Neural-network predictions (not first-principles results).

ML-r2SCAN+U run on BaVO3 (P2/m) (remark: without LO-TO splitting) finished: highest zone-center phonon frequency = 801 cm⁻¹
ML-r2SCAN run on LiSc4AlS8 (F-43m) (remark: without LO-TO splitting) finished: highest zone-center phonon frequency = 418 cm⁻¹
ML-RPBE run on PtSnO4(010) slab (Cmmm) finished: adsorption energy of OOH by RPBE = 3.87 eV
ML-r2SCAN run on BaSrPd3S8 (P6_3/mmc) finished: electronic permittivity = 8.1
ML-r2SCAN and HSE06 run on Hg3(NbO4)2 (P-1) finished: electronic permittivity = 4.72
ML-r2SCAN run on AgGaMo2O8 (C2/c) finished: predicted band gap = 2.21 eV
ML-HSE06 + spin-orbit coupling run on AlAs0.6875P0.3125/In0.5Al0.5P on InP(001) (remark: this method failed a lab check) finished: hole barrier from the first layer into the second = 0.13 eV
ML-r2SCAN with HSE06 band edges run on c-BN(110)–ZrGa interface (remark: this method failed a lab check) finished: electron barrier = 2.92 eV
ML-r2SCAN run on Cu2ScAlO4 (P-3m1) finished: formation energy = -2.38 eV per atom
ML-r2SCAN run on ScPtB4 (Pbam) finished: bulk modulus = 226 GPa
ML-r2SCAN run on CrFe3Si4 (Im-3m), (211) surface finished: work function = 4.64 eV
ML-r2SCAN+rVV10 run on ceria(111) [Fm-3m] covered by tin(101) [I4_1/amd] (remark: this method failed a lab check) finished: work of separation = 0.85 J/m²
ML-r2SCAN+rVV10 run on Ti3Al (P63/mmc) finished: bulk modulus = 122 GPa
ML-HSE06 run on ZnH2 (I-42d) finished: electronic permittivity = 3.56
ML-HSE06 run on Cs4TaV2PN8 (I-42d), O on N's site (remark: further charges may be stable) finished: transition level above valence band (+1/0) = 1.77 eV
ML-r2SCAN run on Ti2Ir3In (P4/mmm), (201) surface finished: surface energy = 1.83 J/m²
ML-r2SCAN run on HfAuGe2 (P4/nmm) (remark: without LO-TO splitting) finished: highest zone-center phonon frequency = 207 cm⁻¹
ML-GW (G0W0 from r2SCAN) run on Nb3GeSb2Te5S2 (I-43m) finished: predicted band gap = 0.78 eV
ML-r2SCAN+rVV10 run on amorphous germanium-arsenic (77 at.% Ge and 23 at.% As) (remark: a learned potential made the glass) finished: formation energy = 0.14 eV/atom
ML-r2SCAN+rVV10 run on amorphous Al35B34Li31 oxide (remark: a learned potential made the glass) finished: formation energy = -2.79 eV/atom
ML-r2SCAN run on Sr2ZrO6 (Pnnm) finished: static dielectric constant = 11.8
ML-HSE06 run on NaSrPSe4 (C2/c) finished: predicted band gap = 2.28 eV
ML-HSE06 run on amorphous germanium-selenium-sulfur (31 at.% Ge, 16 at.% Se and 53 at.% S) (remark: a learned potential made the glass) finished: predicted gap without tail states = 2.86 eV
ML-RPBE run on VTi3N4(100) slab (Pm-3m) finished: adsorption energy of H by RPBE = 0.30 eV